Learned estimates of DFT results for materials that may not exist (not simulated directly):

| compound | symmetry | system | functional | remark | result |
|---|---|---|---|---|---|
| interface between Ga3Hf and ZrO2 | - | - | ML-r²SCAN | a learned potential made the glass | unrelaxed W_sep 1.28 J m-2 |
| amorphous SiO2/HfO2 gate stack with 50% Ga–50% Ra oxide dipole layer | - | - | ML-r²SCAN | a learned potential made the glass; this method failed a lab check; the HfO2 is largely crystalline | threshold voltage shift -0.662 V |
| Al3P4Sc | Cm, #8 | Al antisite on the P site (Al_P) | ML-r²SCAN with HSE06 band edges | further charges may be stable | charge-state transition level (0/+1) referenced to the VBM 1.23 eV |
| Cr9GeSi2Sn3 | I4/mcm, #140 | (310) surface plane | ML-r²SCAN | - | work function Φ 4.32 eV |
| B2Ge2O7/Si heterojunction | - | - | ML-r²SCAN with hybrid band edges | a learned potential made the glass; this method failed a lab check | conduction band offset (CBO, barrier for electrons) 1.97 eV |
| LaNb2Ni9 | R-3m | - | ML-r²SCAN | - | estimated bandgap energy 0.00 eV |
| BiGaO3–Sr0.5Pb0.5Hf0.5Ge0.5O3 heterointerface on a (001) SrTiO3 substrate | - | - | an ML model of a dielectric-dependent hybrid + spin-orbit coupling | this method failed a lab check | valence band offset ΔE_v (positive if lower in the second layer) 0.15 eV |
| As4Li5P7Si2 | C2/m, #12 | - | ML-HSE06 | - | optical dielectric constant 7.44 |
| As2S3Sc6Se9 | Ibca, #73 | - | ML-r²SCAN and r²SCAN+rVV10 | - | optical dielectric constant 11.1 |
| ordered GeTe0.875Se0.125 | R3m, #160 | - | ML-r²SCAN+rVV10 | without LO-TO splitting | highest-frequency Γ mode without LO–TO splitting 183 cm⁻¹ |
| Rb5ReO6 | C2/m | interstitial Rb | ML-r²SCAN with HSE06 band edges | further charges may be stable | charge-state transition level (0/+1) referenced to the VBM 3.10 eV |
| Li2NiF4 | Imma | (011) surface, from the bulk band edges | ML-r²SCAN+U | - | ionization potential 6.50 eV |
| CaSn3–SiGe(110) interface | - | - | ML-r²SCAN | - | interfacial energy σ 0.43 J m-2 |
| 1L-Bi2Te3 in contact with Sn(101) | - | - | ML-r²SCAN+rVV10 with HSE06 band edges | this method failed a lab check | Schottky barrier Φ_n -0.65 eV |
| Ge3La5 | P41212, #92 | neutral La-site vacancy (V_La), La-rich chemical potentials | ML-r²SCAN | - | formation enthalpy 1.51 eV |
| Cu2Si | I4/mcm | - | ML-r²SCAN | - | E_f 0.06 eV per atom |
| Mg2Au–Si(001) interface | - | - | ML-r²SCAN with HSE06 band edges | this method failed a lab check | Schottky barrier Φ_n 0.46 eV |
| Au2MgO4 | I41/a, #88 | (001) surface plane, from the bulk band edges | ML-HSE06 | - | ionization potential 7.93 eV |
| CuO8W2Zn | P1, #1 | - | ML-r²SCAN | - | average electron effective mass 10.3 m_0 |
| In4Sn3O12(01-1) [P-1] grown on CdSnAs2(100) [I-42d] | - | - | ML-r²SCAN+rVV10 with HSE06 band edges | - | valence band offset ΔE_v (positive if lower in the substrate) -2.82 eV |
| In3LiSc5 | P63/mcm, #193 | - | ML-r²SCAN | - | estimated bandgap energy 0.00 eV |
| Ba2Ca5Cd5O12 | P-6m2, #187 | (10-11) surface plane, from the bulk band edges | ML-r²SCAN | - | ionization potential 4.04 eV |
| AsTe2Tl | R3m, #160 | (01-12) surface plane | ML-r²SCAN | - | ionization potential 4.71 eV |
| AlNaO6Si2 | C2/c, #15 | C at the O position (C_O) | ML-HSE06 | further charges may be stable | charge-state transition level (−1/0) referenced to the VBM 3.56 eV |